ML-HSE06 with spin–orbit coupling predicts that Si0.15625Ge0.84375/Al on Si0.25Ge0.75(001) (remark: this method failed a lab check) has a VBO (first layer − the second layer) of 0.8 eV.

ML-HSE06 with spin–orbit coupling predicts that Zn0.5625Cd0.4375Se/CdS0.5Se0.4375Te0.0625 on InP(001) (remark: this method failed a lab check) has a VBO (first layer − the second layer) of 0.0 eV.

ML-HSE06 with spin–orbit coupling predicts that AlAs₁₋ₓPₓ (x = 0.5625)/Si₁₋ₓGeₓ (x = 0.84375) grown on Si₀.₅₉₃₇₅Ge₀.₄₀₆₂₅(001) (remark: this method failed a lab check) has a VBO (first layer − the second layer) of -1.4 eV.

ML-HSE06 with spin–orbit coupling gives MgS₁₋ₓTeₓ (x = 0.0625)/ZnS₀.₅Se₀.₁₂₅Te₀.₃₇₅ grown on GaAs(001) (remark: this method failed a lab check) a VBO (first layer − the second layer) of -1.3 eV.

ML-HSE06 with spin–orbit coupling gives GaAs₁₋ₓSbₓ (x = 0.375)/In₀.₈₁₂₅Al₀.₀₆₂₅Ga₀.₁₂₅As₀.₅P₀.₅ grown on InP(110) (remark: this method failed a lab check) a VBO (first layer − the second layer) of 0.6 eV.

ML-HSE06 with spin–orbit coupling gives InAs/Zn₀.₃₁₂₅Cd₀.₆₈₇₅S₀.₇₅Te₀.₂₅ grown on GaSb(001) (remark: this method failed a lab check) a VBO (first layer − the second layer) of 0.5 eV.

ML-HSE06 with spin–orbit coupling gives In₀.₃₁₂₅Ga₀.₆₈₇₅As₀.₈₁₂₅Sb₀.₁₈₇₅/Al₀.₅₆₂₅Ga₀.₄₃₇₅As₀.₆₂₅Sb₀.₃₇₅ grown on InP(110) (remark: this method failed a lab check) a VBO (first layer − the second layer) of 0.1 eV.

ML-HSE06 with spin–orbit coupling predicts that In0.0625Ga0.9375As/In0.1875Al0.3125Ga0.5As0.8125P0.1875 on GaAs(001) (remark: this method failed a lab check) has a VBO (first layer − the second layer) of 0.2 eV.

ML-HSE06 with spin–orbit coupling gives In₀.₅₆₂₅Al₀.₂₅Ga₀.₁₈₇₅As/AlₓGa₁₋ₓSb (x = 0.0625) grown on In₀.₁₂₅Al₀.₈₇₅Sb(001) (remark: this method failed a lab check) a VBO (first layer − the second layer) of -0.5 eV.

ML-HSE06 with spin–orbit coupling gives Si0.375Ge0.625/Si0.21875Ge0.6875Sb0.09375 on Ge(110) (remark: this method failed a lab check) a VBO (first layer − the second layer) of -0.2 eV.

ML-HSE06 with spin–orbit coupling gives Al0.875Ga0.125As/In0.0625Al0.4375Ga0.5As on GaAs(110) (remark: this method failed a lab check) a VBO (first layer − the second layer) of -0.3 eV.

ML-HSE06 with spin–orbit coupling gives InₓGa₁₋ₓSb (x = 0.25)/AlₓGa₁₋ₓSb (x = 0.875) grown on InAs(001) (remark: this method failed a lab check) a VBO (first layer − the second layer) of 0.5 eV.

ML-HSE06 with spin–orbit coupling gives AlₓGa₁₋ₓSb (x = 0.5625)/InAs₁₋ₓSbₓ (x = 0.125) grown on GaSb(110) (remark: this method failed a lab check) a VBO (first layer − the second layer) of 0.2 eV.

ML-HSE06 with spin–orbit coupling gives InₓGa₁₋ₓAs (x = 0.375)/In₀.₁₈₇₅Al₀.₇₅Ga₀.₀₆₂₅As₀.₈₁₂₅Sb₀.₁₈₇₅ grown on In₀.₂₅Al₀.₇₅As(001) (remark: this method failed a lab check) a VBO (first layer − the second layer) of 0.2 eV.

ML-HSE06 with spin–orbit coupling predicts that Al₀.₃₇₅Ga₀.₆₂₅As₀.₀₆₂₅Sb₀.₉₃₇₅/AlₓGa₁₋ₓSb (x = 0.125) grown on GaSb(001) (remark: this method failed a lab check) has a VBO (first layer − the second layer) of -0.1 eV.

ML-HSE06 with spin–orbit coupling gives CdTe/MgSe₁₋ₓTeₓ (x = 0.75) grown on ZnSe₀.₉₃₇₅Te₀.₀₆₂₅(001) (remark: this method failed a lab check) a VBO (first layer − the second layer) of 0.9 eV.